amorphous (HfO2)0.466(SiO2)0.394(ZrO2)0.104(Ta2O5)0.036 by ML-r2SCAN+rVV10 (remark: a learned potential made the glass) => mass density ρm 6.1 g/cm^3